Surrogate-model predictions

formula	symmetry	case	method	remark	result
rhombohedral perovskite lanthanum aluminium oxide	-	complex of a C substitutional on La and a Zn substitutional on Al	ML-predicted HSE06	shallow levels aren't counted	transition level above valence band (+2/+1) 0.44 eV
sinoite (disilicon dinitride oxide)	-	complex of a N-on-O antisite defect and a Si vacancy	ML-predicted HSE06	shallow levels aren't counted	transition level above valence band (-2/-3) 3.65 eV
theta-aluminum(III) oxide	-	complex of a Se substitutional on O and an Al vacancy	ML-HSE06	shallow levels aren't counted	transition level above valence band (+2/+1) 1.52 eV
cubic Sc2O3	Ia-3	C on Sc's site next to Si on O's site	surrogate HSE06	-	binding energy (positive if they attract) (between neutral defects) 4.66 eV
hafnium zirconate	Pc, monoclinic	complex of a B substitutional on Zr and a Na substitutional on Zr, alloy with ordered site occupancy	ML-estimated HSE06	-	binding energy (positive if they attract) (B_Zr(0) + Na_Zr(-1) → B_Zr–Na_Zr(-1)) 1.47 eV
fluorite-type calcium difluoride	Fm-3m, cubic	diffusion of interstitial Au, charge state +2	surrogate r2SCAN	-	migration barrier 1.88 eV
α-quartz silicon(IV) oxide	-	complex of an As substitutional on Si and the Li interstitial	ML-HSE06	-	binding energy (positive if they attract) (between neutral defects) 4.89 eV
elemental silicon	-	complex of substitutional Ge and substitutional Lu	estimated HSE06	-	binding energy (positive if they attract) (Ge_Si(0) + Lu_Si(+1) → Ge_Si–Lu_Si(+1)) 0.23 eV
zinc-blende boron nitride	-	complex of an As substitutional on B and a La substitutional on B	ML-predicted HSE06	-	binding energy (positive if they attract) (As_B(-2) + La_B(0) → As_B–La_B(-2)) 0.87 eV
zircon-type hafnium(IV) silicate	-	complex of a Be substitutional on Hf and a S substitutional on O	ML-HSE06	-	binding energy (positive if they attract) (between neutral defects) 4.43 eV
wurtzite beryllium monoxide	-	complex of a N substitutional on O and an O vacancy	ML-predicted HSE06	shallow levels aren't counted	transition level below conduction band (0/-1) 4.73 eV
alpha-quartz germanium(IV) oxide	P3121, trigonal	complex of an Y substitutional on Ge and the Li interstitial	estimated HSE06	shallow levels aren't counted	transition level above valence band (+1/0) 1.26 eV
cubic diindium trioxide	-	complex of a Cd substitutional on In and a Zr substitutional on In	ML-estimated HSE06	shallow levels aren't counted	transition level above valence band (+2/+1) 0.07 eV
4H-carborundum	-	complex of a Ca substitutional on C and a P substitutional on C	ML-HSE06	shallow levels aren't counted	transition level above valence band (+3/+2) 0.45 eV
aluminium nitride	-	complex of a Fe substitutional on Al and a Zr substitutional on Al	estimated HSE06	shallow levels aren't counted	transition level above valence band (+1/0) 2.61 eV
zinc-blende SiGe	F-43m, cubic	complex of an O substitutional on Ge and a P substitutional on Si, alloy with ordered site occupancy	ML-predicted HSE06	-	binding energy (positive if they attract) (O_Ge(0) + P_Si(+1) → O_Ge–P_Si(+1)) 1.05 eV
C	Fd-3m	Ge on C's site next to interstitial Na	estimated HSE06	-	binding energy (positive if they attract) (Fermi level at the conduction band's bottom) -0.12 eV
red copper oxide	Pn-3m, cubic	complex of an Al substitutional on Cu and a Fe substitutional on Cu	ML-predicted HSE06	-	binding energy (positive if they attract) (Al_Cu(+1) + Fe_Cu(0) → Al_Cu–Fe_Cu(+1)) 0.32 eV
magnesium monoxide	-	complex of a B substitutional on Mg and the Cl interstitial	estimated HSE06	shallow levels aren't counted	transition level above valence band (0/-2) 6.32 eV
2H-tungsten(IV) selenide	P63/mmc, hexagonal	complex of a Mg substitutional on W and a P substitutional on W	ML-estimated HSE06	-	binding energy (positive if they attract) (between neutral defects) 0.9 eV
monoclinic HfO2	P21/c	K on Hf's site next to Sn on Hf's site	ML-predicted HSE06	-	binding energy (positive if they attract) (K_Hf(-3) + Sn_Hf(0) → K_Hf–Sn_Hf(-3)) 0.35 eV
cubic yttrium sesquioxide	Ia-3, cubic	complex of a N substitutional on O and the Ni interstitial	ML-HSE06	shallow levels aren't counted	transition level above valence band (+5/+4) 0.76 eV
gallium mononitride	-	complex of a B substitutional on Ga and a Cu substitutional on Ga	ML-predicted HSE06	shallow levels aren't counted	transition level above valence band (-1/-2) 1.83 eV
β-trisilicon tetranitride	-	complex of a C substitutional on Si and a Zr substitutional on Si	surrogate HSE06	-	binding energy (positive if they attract) (C_Si(-2) + Zr_Si(-1) → C_Si–Zr_Si(-3)) 1.38 eV